Estimates from a network trained on simulations for possibly hypothetical materials (not first-principles results)

ML-HSE06 gives O-site Cl in SrMoO4 (space group P21/c) (remark: further charges may be stable) a charge-state transition level (1+/0) referenced to the VBM of 3.96 eV.